# Output of a DFT surrogate for real and hypothetical materials (not calculations)

When KHAs₂O₆ [#14] is calculated with ML-hybrid DFT (HSE06), the predicted band gap is 5.18 eV. When H₂₂Ru₈C₃₀Cl₄O₉ [#152] is calculated with ML-r2SCAN+rVV10, the electron effective mass is 5.5 electron masses. When Cu₃BiTe₂F₇ [#12] is calculated with ML-DFT (r2SCAN), the shear modulus is 16.3 GPa. When Rb₂MgO₂ (rubidium magnesium oxide) [#2] is calculated with ML-r2SCAN+rVV10, the electron effective mass is 0.41 electron masses.